## MgRh₂O₄(110)/As₂Se₃(010) heterojunction
ML-r2SCAN+rVV10 with HSE06 band edges results
VBM of MgRh₂O₄ relative to As₂Se₃: -0.5 eV

## CaCuGe₂Ir (space group I4̄m2, no. 119)
ML-GGA-PBEsol results
shear elastic modulus: 40 GPa

## Cu₃HfSe₄ (space group P4̄3m, no. 215)
ML-r2SCAN meta-GGA results
compression modulus: 31 GPa

## amorphous Ta0.7Si0.3O1.43N0.61 on InGaP2
ML-r2SCAN with hybrid band edges results
remark: a learned potential made the glass; this method failed a lab check
conduction band offset (Ta₀.₇Si₀.₃O₁.₄₃N₀.₆₁ minus InGaP₂): 1.0 eV

## largely disordered CuTi in contact with amorphous ZrO₂, interfacial oxygen 7 nm⁻²
ML-r2SCAN meta-GGA results
remark: a learned potential made the glass; this method failed a lab check
gate electrode EWF: 3.8 eV

## Pd₂B/β-Ga₂O₃(001) Schottky junction
ML-r2SCAN with HSE06 band edges results
remark: this method failed a lab check
ΦBn: 0.6 eV

## In(110)/YNbO₄(010) interface
ML-r2SCAN+rVV10 with HSE06 band edges results
remark: this method failed a lab check
ΦBn: 0.7 eV

## CaCd4Se5 (space group P2/m)
ML-r2SCAN meta-GGA results
compression modulus: 55 GPa